A fitted model's guesses (not first-principles results).

When Mg3Pt4Al2 (C2/m, no. 12) is calculated with ML-r²SCAN, the luminous transmittance of a 10 nm thick film is 33.5 %.
When Ti2Rh3Zn (P-3m1) is calculated with ML-r²SCAN, the luminous transmittance of a 10 nm thick film is 21.5 %.
We ran ML-r²SCAN on MoOsB4 (P-6m2) and found that its luminous transmittance of a 10 nm thick film is 30.7 %.
We ran ML-r²SCAN on Y3Sc21Cu10Sn2 (Immm, no. 71) and found that its luminous transmittance of a 10 nm thick film is 31.9 %.